Estimates, from a fitted model

Key facts about Sr0.6Eu0.4AgP
• ML-estimated highest Γ-point phonon frequency: 248 cm⁻¹

Fd-3m VKTeO6 exhibits an ML-estimated highest optical phonon frequency of 27.7 THz.